ordered ScMg0.5Zn0.5Ba2 (R-3m)
functional: ML-DFT (r2SCAN)
estimated band gap: 0.00 eV

Sc2Ge2Mo3N4 (Cmcm)
functional: ML-DFT (r2SCAN)
estimated band gap: 0.00 eV